# Learned estimates of DFT results for possibly hypothetical materials (not simulated directly)

Q: What does ML-DFT (r2SCAN) give for SrZr(BO3)2 (Pnma)?
A: The formation energy is -3.18 eV per atom.

Q: What does ML-DFT (r2SCAN) give for La2Zn (I4/mmm)?
A: The plasma frequency is 3.78 eV.

Task: estimate the ML-r²SCAN+rVV10 with HSE06 band edges result for I-42d CuAlSe2 (110)/P6_3mc GaN (11-20).
Answer: valence offset (film less substrate) 1.10 eV

Task: estimate the ML-DFT (r2SCAN) result for hexagonal AgBa (P6_3/mmc, No. 194).
Answer: estimated band gap 0.00 eV

Task: estimate the ML-r²SCAN+D3 result for Se44Te32Ge16Sb4As4 glass (remark: a learned potential made the glass).
Answer: estimated gap without tail states 1.31 eV

Q: What does ML-DFT (r2SCAN) give for Ta3V/ZrO2 (remark: a learned potential made the glass)?
A: The unrelaxed work of separation is 3.79 J/m².

Task: estimate the ML-r²SCAN+D4 result for monoclinic Ca2Na3PaS6 (C2/m, No. 12).
Answer: shear modulus 27.6 GPa

Task: estimate the ML-r²SCAN+rVV10 result for I4/mmm Ca2ZnN2 (001) covered by R-3m B13C2 (0001) (remark: this method failed a lab check).
Answer: work of separation 2.40 J/m²

Task: estimate the ML-DFT (r2SCAN) result for CaCr6Sn (Pmma).
Answer: estimated band gap 0.00 eV

Q: What does ML-r²SCAN+U give for Mn9AlMoF36 (R-3)?
A: The bulk modulus is 23.6 GPa.

Q: What does ML-DFT (r2SCAN) give for SiO2-SrO glass (molar ratio 87:13) (remark: a learned potential made the glass)?
A: The formation energy is -2.97 eV/atom.

Q: What does ML-r²SCAN+rVV10 give for C22Si78 glass (mass density 2.414 g cm⁻³) (remark: a learned potential made the glass)?
A: The Young's modulus is 143 GPa.

Q: What does ML-DFT-PBEsol give for orthorhombic BiMg21Zn42 (Fmm2, No. 42)?
A: The shear modulus is 28.4 GPa.

Q: What does ML-DFT (r2SCAN) give for CsNdTa2O7 (P4/mmm) (remark: 4f levels left out)?
A: The estimated band gap is 2.73 eV.

Task: estimate the ML-r²SCAN with hybrid band edges result for a BN0.14O1.29 gate dielectric on Ga2AsSb (remark: a learned potential made the glass; this method failed a lab check).
Answer: electron barrier 4.40 eV

Q: What does ML-r²SCAN with HSE06 band edges give for interstitial Li in tetragonal MgN2Zr (I4_1/amd, No. 141) (remark: further charges may be stable)?
A: The transition level above valence band (+1/0) is 1.59 eV.